{"compound": "Hf6Ni7Bi2Sb6", "space_group": "I-42m", "method": "ML-r2SCAN", "electron effective mass [m_e]": 0.64}
{"compound": "Hf2ZnB2", "space_group": "Cmmm", "method": "ML-r2SCAN", "ρ(300 K) [μΩ cm]": 18.3}
{"compound": "Ni in the Au matrix (T = 500 K)", "method": "ML-r2SCAN", "Gibbs free energy of grain boundary segregation [eV]": -0.16}
{"compound": "Ta8Ti4PtC9", "space_group": "P6mm", "system": "(0001) surface", "method": "ML-PBEsol", "specific surface energy [J m-2]": 2.17}
{"compound": "CaCu6In2", "space_group": "Cmcm", "system": "(010) surface", "method": "ML-r2SCAN", "E_vac − EF [eV]": 3.83}
{"compound": "MgSi9C9", "space_group": "P3m1", "system": "H_i", "method": "ML-DD-RSH-CAM", "remark": "further charges may be stable", "transition level ε(+1/0) measured from the VBM [eV]": 1.75}
{"compound": "Na2BeTa4O8", "space_group": "R-3m", "method": "ML-r2SCAN", "enthalpy of formation [eV atom⁻¹]": -2.53}
{"compound": "GaB3As4", "space_group": "I-42m", "system": "T/K = 300", "method": "ML-r2SCAN+rVV10", "kL (no isotope scattering) [W m⁻¹ K⁻¹]": 97}